Approximate values from a learned model for real and hypothetical materials

ML-r2SCAN+rVV10 predicts that monoclinic NaTl<sub>2</sub>RhIBr<sub>5</sub> [C2/m] has a predicted least direct gap with spin-orbit coupling of 1.36 eV.